Properties predicted by machine learning (not calculations).

compound, symmetry, method, maximum thickness-shear electromechanical coupling coefficient k² [%]
rhombohedral Na10Mg3Cd2Ag2S21, "R3m, No. 160", ML-r2SCAN, 2